Properties predicted by machine learning for real and hypothetical materials:

[ML-r2SCAN] crystalline TaZrN2/a-HfO2, with 7 O/nm² at the interface (remark: a learned potential made the glass): work of separation W_sep without relaxation = 4.5 J/m^2
[ML-r2SCAN] crystalline Tc3ZrPt4/a-HfO2, with 7 O/nm² at the interface (remark: a learned potential made the glass): work of separation W_sep without relaxation = 3.3 J/m^2
[ML-r2SCAN] largely disordered Pb3Ru/a-ZrO2 (remark: a learned potential made the glass): work of separation W_sep without relaxation = 0.3 J/m^2
[ML-r2SCAN] Ru3Tl on amorphous ZrO2 (remark: a learned potential made the glass): work of separation W_sep without relaxation = 0.6 J/m^2
[ML-r2SCAN] Cr3Bi/a-Al2O3 (remark: a learned potential made the glass): work of separation W_sep without relaxation = 0.3 J/m^2
[ML-r2SCAN] largely disordered IrAl/a-HfO2 (remark: a learned potential made the glass): work of separation W_sep without relaxation = 3.2 J/m^2
[ML-r2SCAN] Ti3Mn/a-Al2O3 (remark: a learned potential made the glass): work of separation W_sep without relaxation = 3.7 J/m^2
[ML-r2SCAN] HfMn/a-HfO2 (remark: a learned potential made the glass): work of separation W_sep without relaxation = 3.6 J/m^2